ML-DFT-HSE06 gives RbTlCdF₄ (I4mm, No. 107) a predicted band gap of 5.17 eV.

ML-DFT-HSE06 gives Sr₆Ta₂Se₁₁ (P1, No. 1) a predicted band gap of 1.65 eV.

ML-DFT-HSE06 predicts that Li₆Mn₂OP₂S (P1̄, No. 2) has a predicted band gap of 1.94 eV.

ML-GW (G0W0 from r2SCAN) predicts that Dy₂CuGe₄O₁₂ (P1̄, No. 2) (remark: 4f levels left out) has a predicted band gap of 4.31 eV.